formula; symmetry; functional; incompressibility [GPa]
K3NiNp2O9; P3m1; ML-r2SCAN+U; 97